Machine-learning estimates for possibly hypothetical materials (not first-principles results):

compound  symmetry  theory  m_dh* [m₀]
orthorhombic PbGa₂BaO₅  Fmmm  ML-r²SCAN  6.4
monoclinic Ti₂Cr₂LaCa₃O₁₂  Pm  ML-r²SCAN+U  5.9
triclinic Sc₄Hf₂Ba₄Se₇S₇  P1̄  ML-r²SCAN+rVV10  0.96
monoclinic Eu₃Cs₁₁I₁₂Br₂Cl₃  Pc  ML-r²SCAN+rVV10  23.3
triclinic Y₇Ni₁₅Sb₇WO₄₆  P1̄  ML-r²SCAN+U  7.0
triclinic C₁₁H₁₃Cl₂F₃OPt  P1̄  ML-r²SCAN+rVV10  12.9
monoclinic Li₃Rb₂IO₆  C2/m  ML-r²SCAN  9.1
triclinic C₁₂H₂₀N₄O₁₂P₄  P1̄  ML-r²SCAN+rVV10  10.3
orthorhombic K₂TeO₄  Ama2  ML-r²SCAN  10.1
orthorhombic Hg₂Ni₄GeCl₄O₆  Pna2₁  ML-r²SCAN  4.3
orthorhombic GaTlNa₂Rb₄Br₁₂  Ibam  ML-r²SCAN+rVV10  6.2
trigonal Sn₄K₇CsAs₈Se₂₄  P3̄m1  ML-r²SCAN  3.66